These calculated values have been blurred a little, so none is exact

Task: estimate the approximate r2SCAN result for substitutional Zr on the Ga sublattice diffusing with a Ga vacancy carrying total charge -2 in zinc-blende GaAs.
Answer: energy barrier for diffusion (excluding formation) (in all three dimensions) 1.94 eV

Task: estimate the approximate r2SCAN result for the +6 state of the Mo interstitial in tetragonal SrTiO3 (remark: In r2SCAN a form with the displaced host atom further from the guest, or the host further rearranged, lies up to 0.1 eV below the lowest compact form).
Answer: energy barrier for diffusion (excluding formation) (in all three dimensions) 3.14 eV

Q: What does approximate r2SCAN give for Mg_Y with a neighbouring V_Y in the -4 charge state in YOF (R-3m) (rhombohedral) (remark: 1 of the search's elastic bands or relaxations gave no result, which could hide a lower path; The guest and the vacancy have formal charges of one sign, so they may repel, and be kept together only by the definition)?
A: The rate-limiting migration barrier (within the (0 0 1) plane) is 2.52 eV.

Task: estimate the approximate r²SCAN result for vacancy-mediated vanadium diffusion on the tungsten sublattice in tungsten (W) (Im-3m) (bcc).
Answer: migration barrier (in all three dimensions) 2.04 eV

Task: estimate the approximate r2SCAN result for the Sb interstitial in charge state +3 in SiC (P63mc) (4H).
Answer: long-range migration barrier (within the (0 0 1) plane) 3.28 eV

Task: estimate the approximate r2SCAN result for In in interstitial configuration in the +3 charge state in quartz-type GeO2.
Answer: migration barrier (along [0 0 1]) 0.18 eV

Q: What does approximate r2SCAN give for Au_i [-1] in C (Fd-3m) (diamond-cubic)?
A: The migration barrier (in all three dimensions) is 7.26 eV.

Q: What does approximate r2SCAN give for interstitially diffusing N in the -3 charge state in HfSiO4 (I41/amd) (zircon-type)?
A: The rate-limiting migration barrier (along [0 1 0]) is 1.54 eV.

Task: estimate the approximate HSE06 result for Se_As–V_As pair [0] in zinc-blende BAs (remark: In r2SCAN the search met a form with two or more host atoms on other elements' sites, 4.9 eV under the path's top; The r2SCAN search in 64 sites also met a path whose top is at only about 6.1 eV; The program warned of unstable_filling at the lowest form or on the highest hop, so an electronic state may not be the lowest; At the highest saddle the closed shell isn't the lowest electronic state).
Answer: diffusion barrier (in all three dimensions) 6.53 eV

Task: estimate the approximate HSE06 result for Y migration by the vacancy mechanism in La2O3 (P-3m1) (hexagonal, on La's site, paired with a vacancy of La, charge -3).
Answer: energy barrier for diffusion (excluding formation) (within the (0 0 1) plane) 1.75 eV

Q: What does approximate r2SCAN give for interstitially diffusing Na [+1] in α-Al2O3?
A: The hopping barrier for long-range diffusion (within the (0 0 1) plane) is 3.43 eV.

Task: estimate the approximate r2SCAN result for the -1 state of the interstitial B atom in SiGe (ordered zinc-blende).
Answer: energy barrier for diffusion (excluding formation) (in all three dimensions) 0.7 eV

Task: estimate the approximate HSE06 result for He atom at an interstitial site in the 0 charge state in Y3Al5O12 (Ia-3d) (garnet).
Answer: diffusion barrier (along [1 -1 1]) 0.91 eV

Q: What does approximate HSE06 give for C interstitial in charge state +4 in YF3 (orthorhombic)?
A: The migration barrier (along [0 1 0]) is 2.31 eV.

Task: estimate the approximate r2SCAN result for the -1 state of interstitially diffusing B in zinc-blende GaP.
Answer: migration energy (in all three dimensions) 0.83 eV

Q: What does approximate HSE06 give for Hf atom at an interstitial site in charge state +4 in LiTaO3 (R3c) (rhombohedral)?
A: The migration barrier (within the (0 0 1) plane) is 4.21 eV.